At the ML-r2SCAN+rVV10 level, Au$_2$Sr$_2$VGe$_2$ (space group R$\bar{3}$m) shows a spin polarization at the Fermi level of 19 %.
At the ML-r2SCAN+rVV10 shifted to the HSE06 gap level, Sr3TbAs3 (space group P213) shows an absorption threshold for vertical transitions at α = 1 μm⁻¹ of 1.73 eV.
At the ML-DFT-HSE06 level, InNaGeO$_4$ (space group I$\bar{4}$) shows a bandgap calculated with spin–orbit coupling (SOC) of 4.22 eV.
According to ML-r2SCAN+rVV10, GaSiAsSe (space group P3m1) (for T = 300 K) has a ρc_v of 1.58 MJ/(m³ K).
At the ML-DFT-r2SCAN level, La2ZnMg8 (space group Pmm2) shows an interband imaginary permittivity ε″ at 2 eV of 18.4.
According to ML-DFT-r2SCAN, NiCo$_4$MgSi$_2$ (space group P4/mmm) has an abs. cross section per particle volume (small sphere in water, 700–1350 nm) of 4.90 μm²/μm³.
At the ML-DFT-r2SCAN level, Pd$_5$As$_2$ (space group C2/c) shows a negative ratio of transverse to axial strain of 0.413.
According to ML-r2SCAN+U, the (10-1) surface of LaTi3O6 (space group P21/m) has an energy of filled surface states above the top of the valence band of 0.190 eV.
According to ML-DFT-r2SCAN, GaMgPd$_2$ (space group Fm$\bar{3}$m) has an abs. cross section per particle volume (small sphere in water, 700–1350 nm) of 1.62 μm²/μm³.
At the ML-DFT-r2SCAN level, BeMgO$_2$ (space group Pna2$_1$) (for T = 300 K) shows a median speed of heat-carrying phonons of 5.04 km s⁻¹.
According to ML-DFT-r2SCAN, AgAs$_6$O$_{20}$P$_4$ (space group P$\bar{1}$) has a binding energy per atom relative to free atoms (SOC included) of 4.56 eV per atom.
At the ML-r2SCAN shifted to the HSE06 gap level, NaCd2Ca2As3 (space group R-3m) shows a refractive index at 589 nm (E ⊥ c) of 3.62.
According to ML-DFT-r2SCAN, Ca$_2$Cu$_4$Ba (space group I4/mcm) has a T$_{lum}$ (film thickness 10 nm) of 41.8 %.
At the ML-DFT-HSE06 level, SiAsN (space group P21) shows a sub-bandgap reflectance of 0.195.
According to ML-r2SCAN with spin–orbit coupling, MoYBaLiO$_6$ (space group F$\bar{4}$3m) has a conduction-electron spin splitting of 0.0 meV.
According to ML-r2SCAN+rVV10, GdSeBr (space group P4/nmm) has a predicted minimum direct band gap of 1.80 eV.
According to ML-DFT-r2SCAN, LaCo$_2$Ni$_2$GePd$_6$ (space group Cmmm) has a density of states at the Fermi energy of 0.563 per eV per atom.
At the ML-r2SCAN with HSE06 band edges level, Cl$_{\mathrm{O}}$ in zinc metagermanate (ZnGeO$_3$) (space group R3c) (remark: further charges may be stable) shows a (+/0) defect level below the bottom of the conduction band of 0.01 eV.
At the ML-DFT-r2SCAN level, Ca(GaCl4)2 (space group Fddd) shows a vibrational frequency with the highest IR intensity of 357 1/cm.
At the ML-DFT-r2SCAN level, PdYC$_4$ (space group I4/mmm) shows a first (lowest) plasmon energy of 4.3 eV.
According to ML-DFT-r2SCAN, CaLaAl4 (space group F-43m) has a mass per unit volume of 3.62 g/cm^3.
At the ML-DFT-HSE06 level, monoclinic Mn4SiO4(IrO3)Cl2 (space group P21/m, No. 11) shows an optical index n of 1.90.
According to ML-DFT-r2SCAN, the (101) LaIrSiRh surface (space group P4/nmm) has an azimuthally averaged tensile surface stress of 1.60 N/m.
At the ML-r2SCAN+rVV10 shifted to the HSE06 gap level, C$_{16}$H$_{15}$N$_3$O$_4$ (space group R$\bar{3}$m) shows an α at 589 nm (direct transitions only) of 0.0 per μm.